# A fitted model's guesses for known or invented materials (not calculations)

ML-HSE06 with spin–orbit coupling predicts that the InAlAs (In fraction 0.125)/SiGe (Ge fraction 0.90625) heterojunction, (001) orientation, at the in-plane lattice constant of MgS₀.₉₃₇₅Te₀.₀₆₂₅ (remark: this method failed a lab check) has a CBO (Si₀.₀₉₃₇₅Ge₀.₉₀₆₂₅ − In₀.₁₂₅Al₀.₈₇₅As) of -0.12 eV.
ML-HSE06 with spin–orbit coupling predicts that the Hg₀.₁₈₇₅Zn₀.₈₁₂₅S₀.₁₂₅Te₀.₈₇₅/InAlP (In fraction 0.25) heterojunction, (110) orientation, at the in-plane lattice constant of GaAs (remark: this method failed a lab check) has a CBO (In₀.₂₅Al₀.₇₅P − Hg₀.₁₈₇₅Zn₀.₈₁₂₅S₀.₁₂₅Te₀.₈₇₅) of -0.04 eV.
ML-HSE06 with spin–orbit coupling predicts that the InAsP (P fraction 0.625)/gallium antimonide heterojunction, (001) orientation, at the in-plane lattice constant of GaSb (remark: this method failed a lab check) has a CBO (GaSb − InAs₀.₃₇₅P₀.₆₂₅) of 0.60 eV.
ML-HSE06 with spin–orbit coupling gives Hg0.1875Cd0.8125S/In0.5625Al0.4375P on In0.5625Al0.4375As(001) (remark: this method failed a lab check) a CBO (In₀.₅₆₂₅Al₀.₄₃₇₅P − Hg₀.₁₈₇₅Cd₀.₈₁₂₅S) of 0.88 eV.
ML-HSE06 with spin–orbit coupling gives the InAlSb (In fraction 0.25)/In₀.₃₁₂₅Al₀.₄₃₇₅Ga₀.₂₅Sb heterojunction, (001) orientation, at the in-plane lattice constant of GaSb (remark: this method failed a lab check) a CBO (In₀.₃₁₂₅Al₀.₄₃₇₅Ga₀.₂₅Sb − In₀.₂₅Al₀.₇₅Sb) of -0.11 eV.
ML-HSE06 with spin–orbit coupling predicts that In0.625Ga0.375As/InAs0.375P0.625 on InP(001) (remark: this method failed a lab check) has a CBO (InAs₀.₃₇₅P₀.₆₂₅ − In₀.₆₂₅Ga₀.₃₇₅As) of 0.20 eV.
ML-HSE06 with spin–orbit coupling predicts that the indium phosphide/Al₀.₃₁₂₅Ga₀.₆₈₇₅As₀.₃₁₂₅P₀.₆₈₇₅ heterojunction, (001) orientation, at the in-plane lattice constant of AlSb (remark: this method failed a lab check) has a CBO (Al₀.₃₁₂₅Ga₀.₆₈₇₅As₀.₃₁₂₅P₀.₆₈₇₅ − InP) of 0.03 eV.
ML-HSE06 with spin–orbit coupling gives In0.0625Al0.9375N/Al0.8125Ga0.1875N on Al0.54Ga0.46N(10−10) (remark: this method failed a lab check) a CBO (Al₀.₈₁₂₅Ga₀.₁₈₇₅N − In₀.₀₆₂₅Al₀.₉₃₇₅N) of 0.09 eV.
ML-HSE06 with spin–orbit coupling predicts that the SiGe (Ge fraction 0.59375)/SiGe (Ge fraction 0.25) heterojunction, (001) orientation, at the in-plane lattice constant of InP (remark: this method failed a lab check) has a CBO (Si₀.₇₅Ge₀.₂₅ − Si₀.₄₀₆₂₅Ge₀.₅₉₃₇₅) of -0.21 eV.
ML-HSE06 with spin–orbit coupling gives the InGaAs (In fraction 0.75)/InAlAs (In fraction 0.125) heterojunction, (001) orientation, at the in-plane lattice constant of InP (remark: this method failed a lab check) a CBO (In₀.₁₂₅Al₀.₈₇₅As − In₀.₇₅Ga₀.₂₅As) of 0.84 eV.
ML-HSE06 with spin–orbit coupling predicts that the InGaAs (In fraction 0.5625)/In₀.₅₆₂₅Al₀.₄₃₇₅P₀.₆₂₅Sb₀.₃₇₅ heterojunction, (001) orientation, at the in-plane lattice constant of InP (remark: this method failed a lab check) has a CBO (In₀.₅₆₂₅Al₀.₄₃₇₅P₀.₆₂₅Sb₀.₃₇₅ − In₀.₅₆₂₅Ga₀.₄₃₇₅As) of 0.88 eV.
ML-HSE06 with spin–orbit coupling predicts that Mg0.1875Zn0.8125O/Cd0.1875Zn0.8125O on ZnO(10−10) (remark: this method failed a lab check) has a CBO (Cd₀.₁₈₇₅Zn₀.₈₁₂₅O − Mg₀.₁₈₇₅Zn₀.₈₁₂₅O) of -0.64 eV.